1. V3Pd/α-Ga2O3 (0001) Schottky junction: ML-r²SCAN with HSE06 band edges (remark: this method failed a lab check) Schottky barrier height for electrons 0.30 eV
2. MoAl5 on In2AsP(001): ML-r²SCAN with HSE06 band edges (remark: this method failed a lab check) Schottky barrier height for electrons -0.15 eV
3. Ti3Ga/4H-SiC (0001) Schottky junction: ML-r²SCAN with HSE06 band edges (remark: this method failed a lab check) Schottky barrier height for electrons 0.96 eV
4. LaIr2/β-Ga2O3 (100) Schottky junction: ML-r²SCAN with HSE06 band edges (remark: this method failed a lab check) Schottky barrier height for electrons 0.24 eV